Estimated by a model fitted to DFT

According to ML-predicted HSE06, a lithium–tin defect pair (Li_{i}–Sn_{Ga}) in zinc-blende gallium arsenide in F-43m, no. 216 has a complex binding energy ((Sn_{Ga}-Li_{i})^•• formed from Sn_{Ga}^• + Li_{i}^•, positive if bound) of -0.32 eV.

At the ML-estimated HSE06 level, a nitrogen–beryllium defect pair (N_{i}–Be_{C}) in diamond (carbon) shows a complex binding energy (neutral defects, positive if bound) of 4.82 eV.

According to estimated HSE06, a vacancy–iron defect pair (VHf–FeHf) in m-hafnium oxide has a complex binding energy ((Fe_{Hf}-V_{Hf})′′′ formed from Fe_{Hf}′ + V_{Hf}′′, positive if bound) of 0.14 eV.

According to ML-estimated HSE06, a copper–chlorine defect pair (CuTi–ClO) in rutile titanium dioxide in P42/mnm, no. 136 has a complex binding energy ((Cl_{O}-Cu_{Ti})^••• formed from Cl_{O}^••• + Cu_{Ti}^×, positive if bound) of 1.05 eV.

At the estimated HSE06 level, a silicon–arsenic defect pair (SiN–AsN) in beta-silicon nitride shows a complex binding energy ((As_{N}-Si_{N})′′′ formed from As_{N}′′ + Si_{N}′, positive if bound) of 0.51 eV.

According to ML-estimated HSE06, a vacancy–cadmium defect pair (VO–CdMg) in rock-salt magnesium oxide has a complex binding energy ((Cd_{Mg}-V_{O})^× formed from Cd_{Mg}^× + V_{O}^×, positive if bound) of 1.17 eV.

At the ML-predicted HSE06 level, a gallium–fluorine defect pair (Ga_{i}–F_{i}) in monoclinic gallium oxide shows a complex binding energy (neutral defects, positive if bound) of 3.68 eV.

According to surrogate HSE06, a copper–indium defect pair (Cu_{i}–In_{B}) in cubic boron nitride has a complex binding energy ((In_{B}-Cu_{i})^• formed from In_{B}^× + Cu_{i}^•, positive if bound) of 0.28 eV.

According to estimated HSE06, a beryllium–arsenic defect pair (Be_{i}–As_{Se}) in 2H-tungsten diselenide has a complex binding energy ((As_{Se}-Be_{i})^• formed from As_{Se}′ + Be_{i}^••, positive if bound) of 1.27 eV.

At the surrogate HSE06 level, the complex formed by interstitial vanadium and a tungsten substitutional on molybdenum in 2H-molybdenum disulfide shows a complex binding energy ((W_{Mo}-vanadium_{i})^× formed from W_{Mo}^× + vanadium_{i}^×, positive if bound) of 0.06 eV.

At the estimated HSE06 level, a sulfur–arsenic defect pair (SN–AsN) in wurtzite aluminum nitride shows a complex binding energy (neutral defects, positive if bound) of 0.08 eV.

According to ML-estimated HSE06, a zirconium–boron defect pair (ZrSi–BSi) in hafnium silicate in I41/amd, no. 141 has a complex binding energy ((B_{Si}-Zr_{Si})^• formed from B_{Si}^• + Zr_{Si}^×, positive if bound) of 0.66 eV.